Estimates, from a fitted model

For each compound: ML-estimated volume per atom [Å^3]; ML-estimated compression modulus [GPa]; ML-estimated melting point [K]
Ce6N3ClO4, 17.63, 100, 2149
CsTiTe8P2, 34.3, 15, 808
CsCr5Se8 (space group C2/m), 21.7, 54, 1421
CuH8SeN4ClO, 10.01, 22, 472
SmZn3Fe4O12, 10.33, 190, 1592
AgC2O4N2H8Br, 10.46, 18, 455
Hg6As5Br7, 28.7, 21, 549
ordered Sr0.5Ca0.5O, 15.38, 100, 2662
CaFeO2F4, 13.24, 32, 681
Li2InS, 18.39, 35, 1047
TmNb6Sn5, 20.5, 130, 1859
MgZnNdO4, 12.03, 140, 1787
ScIn3B, 19.67, 80, 1175
SmP3H5N0.8Li0.2O10, 11.08, 41, 825
H4CrC5IN2O2, 14.13, 13, 710
SrFBiS1.97Te0.03 (space group P4/nmm), 23.0, 54, 1278